None of the values below was calculated or measured; each is a machine-learned estimate of what the named method would yield. Some random noise has been added.

Q: What is the ML-predicted r2SCAN+rVV10 relaxed film-substrate work of separation for CuPd(110) on PtCoO2(01-12) (delafossite structure) with 9.7e14 B atoms per square centimetre trapped beneath the film (remark: this method has passed no lab check, and failed one on pairs that react)? A: 3.16 J/m².
For the relaxed work of separation of the CuZn(110)/ZrN(001) (rock salt structure) boundary decorated with 4.2e14 Cl atoms per square centimetre (remark: not checked against measurements), ML-predicted r2SCAN yields 0.1 J/m².
In ML-predicted r2SCAN, the interfacial work of separation (both surfaces relaxed, impurity retained by the one that binds it more strongly) associated with the Rh(111)/corundum-type Al2O3(0001) boundary decorated with 10.2 atoms of Cl per square nanometre (remark: not checked against measurements) is about 0.3 J/m².
For NiAl(110) bonded to ζ-Fe2N-type Mo2C(111) with H at a dose of 5.1e14 cm^-2 in between (remark: not checked against measurements), the film-substrate work of separation (including relaxation, with the impurity remaining on the surface where it is more stable) expected from ML-predicted r2SCAN is 1.8 J/m².
